Learned estimates of DFT results for known or invented materials (not first-principles results)

[ML-HSE06 hybrid DFT] As2 Be2 Sr1 (Pnma), As_Be (remark: further charges may be stable): (0/1+) level relative to the valence band maximum = 0.4 eV
[ML-HSE06 hybrid DFT] Y2IrAlH12 (Cm), interstitial Al (remark: further charges may be stable): (0/1+) level relative to the valence band maximum = 3.2 eV
[ML-HSE06 hybrid DFT] Ge1 Mg2 P4 Sn1 (I4̄), vanadium substituting for Sn (remark: further charges may be stable): (0/1+) level relative to the valence band maximum = 0.0 eV
[ML-HSE06 hybrid DFT] Ca2 P2 S6 (P2₁/c), Cl_S (remark: further charges may be stable): (0/1+) level relative to the valence band maximum = 2.2 eV
[ML-r2SCAN+rVV10 with HSE06 band edges] SrCaP2 (P-62m), C on P's site (remark: further charges may be stable): (0/1+) level relative to the valence band maximum = 0.5 eV
[ML-r2SCAN with HSE06 band edges] Ca1 O2 Sr1 (Pnma), V_Ca (remark: further charges may be stable): (0/1+) level relative to the valence band maximum = 0.5 eV
[ML-HSE06 hybrid DFT] Cu1 Ir3 Se7 Si1 (P6₃), V_Si (remark: further charges may be stable): (0/1+) level relative to the valence band maximum = 0.3 eV
[ML-r2SCAN with HSE06 band edges] Mg2BiVO6 (Cmc21), Bi on Mg's site (remark: further charges may be stable): (0/1+) level relative to the valence band maximum = 3.1 eV
[ML-r2SCAN with HSE06 band edges] C1 Ca2 (Fm3̄m), V_C (remark: further charges may be stable): (0/1+) level relative to the valence band maximum = 1.2 eV
[ML-HSE06 hybrid DFT] Cs1 H1 O1 (Pnma), F_O (remark: further charges may be stable): (0/1+) level relative to the valence band maximum = 4.5 eV
[ML-HSE06 hybrid DFT] LaBi3Se6 (P21/m), O on Bi's site (remark: further charges may be stable): (0/1+) level relative to the valence band maximum = 0.4 eV
[ML-HSE06 hybrid DFT] Ag2GaAlO4 (P-3m1), Zr on Al's site (remark: further charges may be stable): (0/1+) level relative to the valence band maximum = 2.4 eV
[ML-HSE06 hybrid DFT] ZnAlPS (R3m), S on P's site (remark: further charges may be stable): (0/1+) level relative to the valence band maximum = 2.9 eV
[ML-HSE06 hybrid DFT] Ca1 Hg1 O6 Ti2 (P1̄), Ca_Hg (remark: further charges may be stable): (0/1+) level relative to the valence band maximum = 0.6 eV
[ML-HSE06 hybrid DFT] Mg3 O4 Zn1 (P4̄3m), Ir_Mg (remark: further charges may be stable): (0/1+) level relative to the valence band maximum = 2.9 eV
[ML-r2SCAN+rVV10 with HSE06 band edges] La1 Li1 S1 Se2 Sr1 (C2/c), V_Se (remark: further charges may be stable): (0/1+) level relative to the valence band maximum = 2.5 eV
[ML-r2SCAN with HSE06 band edges] SrCu2Se2 (Pcca), interstitial Sr (remark: further charges may be stable): (0/1+) level relative to the valence band maximum = 1.7 eV
[ML-r2SCAN with HSE06 band edges] Ti2Ni2AlBi (I-42d), Te on Bi's site (remark: further charges may be stable): (0/1+) level relative to the valence band maximum = 0.6 eV
[ML-r2SCAN with HSE06 band edges] LiNb3O8 (Cmcm), S on O's site (remark: further charges may be stable): (0/1+) level relative to the valence band maximum = 1.9 eV
[ML-HSE06 hybrid DFT] Ge2 O7 Sr2 Zn1 (P4̄2₁m), Al_Ge (remark: further charges may be stable): (0/1+) level relative to the valence band maximum = 0.7 eV
[ML-HSE06 hybrid DFT] SrO2 (C2/c), Ag on O's site (remark: further charges may be stable): (0/1+) level relative to the valence band maximum = 1.8 eV
[ML-DD-RSH-CAM] half-Heusler ZrCoBi, Hᵢ (remark: further charges may be stable): (0/1+) level relative to the valence band maximum = 1.1 eV
[ML-r2SCAN with HSE06 band edges] Cd4 S5 Zn1 (R3m), Al_Zn (remark: further charges may be stable): (0/1+) level relative to the valence band maximum = 2.2 eV
[ML-DD-RSH-CAM] H10 K4 Mg3 (Cmce), Mgᵢ (remark: further charges may be stable): (0/1+) level relative to the valence band maximum = 4.2 eV
[ML-r2SCAN with HSE06 band edges] F4 Ga2 O1 (P3̄c1), V_F (remark: further charges may be stable): (0/1+) level relative to the valence band maximum = 4.8 eV
[ML-r2SCAN with HSE06 band edges] Al1 Cs3 Ga1 Na1 Rb2 Sn8 (R3̄), V_Ga (remark: further charges may be stable): (0/1+) level relative to the valence band maximum = 0.5 eV
[ML-r2SCAN with HSE06 band edges] Ag2 Ge1 O3 (P2₁2₁2₁), As_Ge (remark: further charges may be stable): (0/1+) level relative to the valence band maximum = 1.2 eV
[ML-HSE06 hybrid DFT] Ba1 Ge1 O4 Sr1 (Cm), Y_Ba (remark: further charges may be stable): (0/1+) level relative to the valence band maximum = 4.7 eV
[ML-r2SCAN with HSE06 band edges] Be4 N4 Th1 (I4/mcm), Be_Th (remark: further charges may be stable): (0/1+) level relative to the valence band maximum = 0.4 eV
[ML-r2SCAN+rVV10 with HSE06 band edges] K1 Li1 Se4 (P4̄3n), F_Se (remark: further charges may be stable): (0/1+) level relative to the valence band maximum = 0.5 eV
[ML-HSE06 hybrid DFT] Ba5CaTe6 (C2/m), Y on Te's site (remark: further charges may be stable): (0/1+) level relative to the valence band maximum = 1.7 eV
[ML-r2SCAN with HSE06 band edges] PbTiO3 (I4/m), F on O's site (remark: further charges may be stable): (0/1+) level relative to the valence band maximum = 3.0 eV